ML estimates for materials that may not exist (not calculations)

Pd<sub>5</sub>TcBi [P4/mmm]; ML-r2SCAN meta-GGA; reflectivity at 633 nm: 65.2 %
BiWO4 [C2/c]; ML-r2SCAN meta-GGA; tensile modulus: 147 GPa
Mn3GaRu2PtAu6 [I-4m2]; ML-r2SCAN meta-GGA; spin polarization at the Fermi level: -5 %
Nb<sub>14</sub>S<sub>5</sub> [Pnma]; ML-r2SCAN meta-GGA (remark: probably metallic, and in good metals electrons carry most of the heat); minimum lattice thermal conductivity κ<sub>min</sub>: 1.12 W/(m K)
Rb<sub>6</sub>ZnSn<sub>2</sub> [I-43m]; ML-r2SCAN shifted to the HSE06 gap; zero-frequency electronic refractive index: 3.00
Rb<sub>2</sub>Bi<sub>2</sub>Ga<sub>2</sub>O<sub>7</sub> [P-3m1]; ML-r2SCAN meta-GGA; estimated direct band gap with SOC: 3.79 eV
Li<sub>2</sub>OsO<sub>2</sub>(OH)<sub>4</sub> [I4/mmm]; ML-r2SCAN meta-GGA; m<sub>e</sub>* along c: 4.4 m0
amorphous Si42Mg33Zr25 oxynitride with 50% N; ML-r2SCAN+rVV10 (remark: a learned potential made the glass); mean bond length ⟨d⟩: 1.974 Å